Estimates, from a fitted model

For each compound: ML-estimated work function [eV]; ML-estimated melting point [K]; ML-estimated Debye temperature [K]; ML-estimated energy of formation [eV per atom]
InEu = 3.1 1235 170 -0.58
La0.3Ce0.7Ni0.84Bi2.04 = 3.9 1355 180 -0.65
La0.73Sr0.27B6 (space group Pm-3m) = 2.5 2890 770 -0.50
CdAsS3 = 5.4 877 220 -0.37
AgTi(PSe3)2 (space group P-31c) = 5.4 942 180 -0.48
BaMnSeF = 3.5 1512 260 -2.4
Pr0.99Ce0.01B5.87 = 2.9 2928 680 -0.50
InSi2 = 4.5 828 300 0.09
BeCu2GeSe4 (space group I-4, no. 82) = 5.4 1207 300 -0.47
Li2PdBr4 (lithium tetrabromopalladate) = 5.1 669 170 -1.3
Hf2Ga4C5 = 4.0 1935 470 -0.27
Ga4Se3 = 4.6 958 250 -0.59
PtH6NCBr3 = 5.0 488 170 -0.39
Y2Na3HSSe3 = 3.7 1334 270 -1.6
La0.83Ca0.17B6 = 2.6 2918 770 -0.51
La4Ga2S3Se6 = 4.7 1492 250 -1.8